Rough figures, taken from calculations and perturbed at random

approximate HSE06 gives a nearest-neighbor pair of an extra, interstitial O atom and F replacing an O atom in Hf0.5Zr0.5O2 in hafnia's polar orthorhombic form, with Hf and Zr in alternate (001) planes (remark: the host may rearrange around F_O–O_i(+1)) a reaction energy gain for F_O(+1) + O_i(0) → F_O–O_i(+1) of -0.23 eV.

approximate HSE06 predicts that the F_O substitutional defect immediately neighbouring Zr substituting for Y in bixbyite Y2O3 has a reaction energy gain for F_O(-1) + Zr_Y(0) → F_O–Zr_Y(-1) of 0.08 eV.